1. Ca2AlNbO6 (space group P21/c): ML-r2SCAN+rVV10 predicted band gap 4.0 eV
2. a-(HfO2)0.431(SrO)0.349(MgO)0.195(Al2O3)0.026: ML-r2SCAN with HSE06's shift (remark: a learned potential made the glass; this method failed a lab check) predicted Tauc gap 5.4 eV
3. VPd2 on AlGaN2(000-1): ML-r2SCAN with HSE06 band edges (remark: this method failed a lab check) electron barrier 2.2 eV
4. HgV2TeO8 (space group P21/c): ML-DFT-r2SCAN formation energy -1.8 eV per atom
5. cubic ScPt(110) on NaCl-type NaH(100): ML-r2SCAN+rVV10 with HSE06 band edges (remark: this method failed a lab check) electron barrier 1.4 eV
6. InCu3N3 (space group C2/c): ML-DFT-r2SCAN predicted band gap 0.0 eV
7. Ca2YTaN4 (space group Pmn21): ML-DFT-HSE06 electronic permittivity 4.9
8. (0 2 1)-oriented SrAu2O4 surface (space group Cmmm): an ML model of the study of adsorption in HSE06+D4 (starting from r2SCAN's structures) adsorption energy of CO by HSE06+D4 -1.1 eV